A fitted model's guesses for known or invented materials:

At the ML model of a dielectric-dependent hybrid + spin-orbit coupling level, La₀.₅Bi₀.₅LuO₃/Sr₀.₅Pb₀.₅HfO₃ on a (001) PrScO₃ substrate (remark: this method failed a lab check) shows a band offset VBM(first layer) − VBM(second layer) of 0.17 eV.
At the ML-HSE level, Fe on Zn's site in ZnS (R3m) (remark: further charges may be stable) shows a (0/-) acceptor level above the valence band of 3.05 eV.
At the ML-HSE06+D3 level, HfNbN₃ (R3̄) shows a predicted energy band gap of 2.60 eV.
According to ML-r2SCAN+rVV10, Ga₃₁Si₄₇Se₂₂ glass (remark: a learned potential made the glass) has a formation energy per atom of -0.10 eV per atom.
According to ML-r²SCAN, a-HfSiO₄ covered by crystalline Mo₃AlN₄, interfacial oxygen 4.5 nm⁻² (remark: a learned potential made the glass) has a work of separation with slabs frozen at the interface geometry of 2.62 J/m2.
According to ML-r2SCAN with HSE06 band edges, the In_Ag defect in AgInSiS₄ (I4̄) (remark: further charges may be stable) has a (+/0) donor level above the valence band of 1.86 eV.
At the ML-r2SCAN with HSE06 band edges level, the V_Ga defect in CoGa₁₄AlO₂₄ (P1) (in the growth that favours it most) (remark: further charges may be stable) shows a formation energy for EF in the middle of the band gap of 4.51 eV.
According to ML-r2SCAN+rVV10, ZnPtF₆(011̄2)/tetragonal BaTiO₃(210) (remark: this method failed a lab check) has a work of separation per unit area of 1.17 J/m2.